Estimates for ideal, clean interfaces

Calculations on Pm(0001) [P6₃/mmc]/CrB₄(001) [Pnnm] with ML-predicted r2SCAN+rVV10 yield a work of separation per unit area of 3.43 J m-2. With ML-predicted r2SCAN+rVV10, we obtain for Rb₂S₃(010) [Cmc2₁]/ZnAl₂Se₄(100) [I-4] a work of separation per unit area of 0.29 J m-2.